compound & symmetry & method & estimated electronic band gap [eV] \\
\hline
SrCa$_3$Sb$_2$Au$_2$O$_{12}$ & P2$_1$/c, monoclinic & ML-HSE & 3.27 \\
PdZnBa & F-43m & ML-HSE & 0.00 \\